ML estimates for real and hypothetical materials (not simulated directly).

ML-r2SCAN predicts that the BeF<sub>2</sub>H<sub>2</sub>Sr (0 0 1) surface (space group Pnma, no. 62) has a valence band maximum below the vacuum level of 6.00 eV.
ML-r2SCAN gives La3Ag6S5O13 (space group Fmm2) (remark: without LO-TO splitting) a highest optical phonon frequency at Γ of 969 cm⁻¹.
ML-r2SCAN gives LiO<sub>8</sub>S<sub>2</sub>Y (space group I-4, no. 82) a shear elastic modulus of 48.8 GPa.
ML-r2SCAN predicts that KO<sub>8</sub>Rb<sub>3</sub>Te<sub>2</sub> (space group P-3m1, no. 164) has a ΔE<sub>f</sub> of -1.51 eV per atom.
ML-r2SCAN predicts that BeCa<sub>6</sub>Cd (space group P-6m2, no. 187) has a compression modulus of 21.3 GPa.
ML-r2SCAN gives the B<sub>3</sub>Os<sub>2</sub> (10-12) surface (space group P6<sub>3</sub>/mmc, no. 194) a hydrogen adsorption energy calculated with the r²SCAN functional of -0.84 eV.
ML-RPBE predicts that the AuNi<sub>2</sub>Pt<sub>2</sub> (11-20) surface (space group R-3m, no. 166) has an energy of oxygen adsorption with the revised Perdew–Burke–Ernzerhof (RPBE) functional of 0.72 eV.
ML-r2SCAN with HSE06 band edges gives Nb on Zr's site in BaZrO3 (space group I4/mcm) (remark: further charges may be stable) an ε(+1/0) − E<sub>v</sub> of 3.89 eV.
ML-r2SCAN predicts that Cd in the Mo matrix (T = 800 K) has a grain-boundary segregation free energy ΔG<sub>seg</sub> of -0.98 eV.
ML-r2SCAN+rVV10 with HSE06 band edges gives K<sub>2</sub>Pt(110) on top of lanthanum oxybromide (001), coincidence cell 2 a barrier height for holes going from K<sub>2</sub>Pt to LaOBr of 3.60 eV.
ML-r2SCAN gives Fe<sub>0.76</sub>Ta<sub>0.06</sub>B<sub>0.13</sub>N<sub>0.05</sub> glass (remark: a learned potential made the glass; the modulus is about 15% above a fully relaxed glass's) an elastic modulus of 162 GPa.
ML-r2SCAN, quasi-harmonic to first order gives ordered Mg<sub>0.8</sub>Cd<sub>0.2</sub>Te (space group P1, no. 1) a mean linear thermal expansion coefficient at 300 K from r2SCAN of 6.0 ppm/K.
ML-r2SCAN predicts that a neutral Au vacancy in PdAu (space group P-3m1) (Au-rich) has a defect formation enthalpy ΔH<sub>f</sub> of 1.07 eV.
ML-DD-RSH-CAM predicts that Cu on Li's site in Li6AlPb3BrCl12 (space group P21) (remark: further charges may be stable) has an ε(+1/0) − E<sub>v</sub> of 1.56 eV.
ML-r2SCAN+rVV10 gives the (011) surface of BaHfSe3 (space group Pnma) a valence band maximum below the vacuum level of 5.27 eV.
ML-r2SCAN gives the (211) surface of AlFe2O4 (space group Fd-3m) an electron work function of 4.83 eV.
ML-r2SCAN with HSE06 band edges gives a N substitutional on O in O<sub>8</sub>P<sub>2</sub>SnSr (space group C2/c, no. 15) (remark: further charges may be stable) an acceptor ionization energy (0/-1) of 2.72 eV.
ML-r2SCAN gives BiDyPt (space group F-43m, no. 216) (remark: without LO-TO splitting) a highest optical phonon frequency at Γ of 135 cm⁻¹.
an ML model of the study of adsorption in HSE06 (starting from r2SCAN+rVV10's structures) gives the PTi (1 0 3) surface (space group I4<sub>1</sub>md, no. 109) a HSE06 adsorption energy of CO of -1.24 eV.
ML-r2SCAN gives the InGaAs<sub>2</sub>(110)/ytterbium interface a specific interface energy γ<sub>i</sub> of -2.95 J/m².
ML-r2SCAN predicts that BaZn2AlGe (space group Imm2) has a predicted E<sub>gap</sub> of 0.00 eV.
ML-r2SCAN gives BaBr<sub>2</sub>MgO<sub>2</sub>Sr (space group Pmmn, no. 59) a hole effective mass m<sub>p</sub>* of 2.61 mₑ.
ML-r2SCAN predicts that amorphous Si69N31 at 2.821 g/cm³ (remark: a learned potential made the glass) has a zero-frequency dielectric constant of 15.2.
ML-r2SCAN gives Ni4IrPt4 (space group I4/mmm) a compression modulus of 243 GPa.
ML-HSE06 + SOC predicts that Zn0.5625Cd0.4375Se/In0.3125Ga0.6875Sb on InP(110) (remark: this method failed a lab check) has a barrier height for electrons going from Zn<sub>0.5625</sub>Cd<sub>0.4375</sub>Se to In<sub>0.3125</sub>Ga<sub>0.6875</sub>Sb of 0.32 eV.
ML-r2SCAN with HSE06 band edges predicts that the silicon(100)/niobium nitride interface (remark: this method failed a lab check) has a barrier height Φ<sub>Bn</sub> of 0.61 eV.
ML-r2SCAN+rVV10 gives AgHg2InS4 (space group C2/m) a hole effective mass m<sub>p</sub>* of 0.73 mₑ.
ML-r2SCAN gives Mg6SiTe8 (space group Cmc21) an isotopically pure average lattice thermal conductivity at 300 K (r2SCAN, BTE) of 2.74 W/(m·K).
ML-r2SCAN gives Fe<sub>4</sub>Ga<sub>3</sub>Ti<sub>2</sub> (space group P-3m1, no. 164) an unscreened plasma frequency of 2.48 eV.
ML-r2SCAN predicts that a dilute solid solution of copper in Mn (space group P4<sub>1</sub>32, no. 213) has an impurity solution energy relative to its pure element of 0.01 eV.
ML-r2SCAN predicts that Ca<sub>3</sub>MoO<sub>6</sub> (space group R-3, no. 148) has a static dielectric constant of 15.0.
ML-r2SCAN predicts that O<sub>3</sub>Te (space group R3, no. 146) (temperature: 300) has an isotopically pure average lattice thermal conductivity at 300 K (r2SCAN, BTE) of 31.7 W/(m·K).